ML-r²SCAN+U and HSE06 predicts that MnAlF<sub>6</sub> (R-3, no. 148) has an ionic permittivity of 3.28.
ML-r2SCAN meta-GGA predicts that Al<sub>3</sub>GaCo<sub>3</sub>Si<sub>2</sub>Ni (P-3m1, no. 164) has a spectral reflectance R(λ) at 633 nm of 42.2 %.
ML-r²SCAN+rVV10 predicts that P6422 TaSi2(10-11) on Pna21 ZnGeN2(010) has a shortest nearest-neighbor distance across the interface of 1.70 angstrom.
ML-r2SCAN meta-GGA predicts that Zn<sub>3</sub>Sn (P4/mmm, no. 123) has a plasmonic quality factor −ε<sub>1</sub>/ε<sub>2</sub> at 633 nm of 1.55.
ML-r2SCAN meta-GGA predicts that Ga<sub>3</sub>La<sub>7</sub>S<sub>3</sub>O<sub>12</sub> (P-31m, no. 162) (at 300 K) has a four-phonon scattering as a percentage of all scattering of heat-carrying phonons of 9.6.
ML-r²SCAN shifted to the HSE06 gap predicts that Li2ZnSnS4 (Pmn21) has an estimated absorption threshold measured from the band-gap energy of 0.069 eV.
ML-r2SCAN meta-GGA gives Be<sub>3</sub>W<sub>2</sub>Si (P6<sub>3</sub>/mmc, no. 194) an energy of the lowest plasmon mode of 23.1 eV.
ML-r²SCAN+rVV10 gives Si2HCl5O11 (P21/c) a ΔE<sub>f</sub> with SOC of -1.10 eV per atom.
ML-r2SCAN meta-GGA gives CaY2GdS4 (P2/m) a mean sound velocity v<sub>m</sub> of 3.67 km/s.
ML-r2SCAN meta-GGA predicts that ZrSb2 (C2/m) has an electronic density of states at the Fermi level N(E<sub>F</sub>) of 0.257 per eV per atom.
ML-r2SCAN meta-GGA predicts that the (001) face of BeZn<sub>2</sub>CaO<sub>4</sub> (I-42m, no. 121) (from the bulk band edges) has an EA of 2.40 eV.
ML-r2SCAN meta-GGA predicts that Dy<sub>2</sub>O<sub>2</sub>CN<sub>2</sub> (P-3m1, no. 164) has an optical anisotropy Δn of 0.293.
ML-r²SCAN+rVV10 predicts that TaPdBO<sub>6</sub> (Pna2<sub>1</sub>, no. 33) (at 300 K) has a phonon frequency below which 50% of the heat is carried of 67.9 cm⁻¹.
ML-r2SCAN meta-GGA gives In<sub>6</sub>LaCa<sub>2</sub> (P-3m1, no. 164) an Im ε<sub>inter</sub> at ħω = 0.5 eV of 85.
ML-r2SCAN meta-GGA predicts that Y2Cu2O2TeS (P4mm) has a vib. free energy (50 K) of 38.9 meV per atom.
ML-r²SCAN+rVV10 gives Sn<sub>2</sub>HfSe<sub>6</sub> (I-42d, no. 122) a density-of-states mass of conduction electrons of 0.60 m₀.
ML-r2SCAN meta-GGA gives Ga<sub>2</sub>ZnPd<sub>2</sub>Y (P-3m1, no. 164) a bandwidth of hyperbolic dispersion of 0.000 eV.
ML-r2SCAN meta-GGA gives Mg2PdGa6 (P-3m1) a reflectance at the local minimum of the reflection spectrum of 67.1 %.
ML-r2SCAN meta-GGA predicts that Gd<sub>7</sub>B<sub>3</sub> (Pmmm, no. 47) has a density of 7.73 g cm⁻³.
ML-r2SCAN meta-GGA predicts that Cs2Pb2O3 (I213) has a density-of-states mass of conduction electrons of 1.46 m₀.
ML-r2SCAN meta-GGA gives Ti<sub>6</sub>OAu (Pm-3, no. 200) a ⟨ε<sub>2</sub>^inter⟩ (800–2500 nm) of 50.7.
ML-r²SCAN with spin–orbit coupling gives CuC<sub>4</sub>SH<sub>3</sub>I (P-1, no. 2) an E<sub>g</sub> (r2SCAN+SOC) of 1.54 eV.
an ML model of an independent-particle absorption spectrum (r²SCAN, shifted to HSE06's gap) gives AgAs3H2O9 (C2) a birefringence at a wavelength of 589 nm of 0.068.
ML-r2SCAN meta-GGA predicts that GaSc<sub>6</sub>Bi<sub>17</sub>O<sub>36</sub> (P1, no. 1) has an elastic modulus c<sub>12</sub> of 38 GPa.